Neural-network predictions for known or invented materials (not calculations).

When C₄₀H₂₄B₆O₈Cd₂ in P1̄ is calculated with ML-r2SCAN+rVV10, the electron effective mass m* is 5.5 m_e.